Compound  Space group  Theory  Elastic constant (C12) [GPa]
Ni3Mg(OH)6Cl2  P-3m1, trigonal  ML-r2SCAN+rVV10  48
Ta2AgRh  P4mm, tetragonal  ML-r2SCAN  179
MnNi2ZnN  P4/mmm  ML-r2SCAN  103
Nb4CoBe  P4/mcc, tetragonal  ML-r2SCAN  140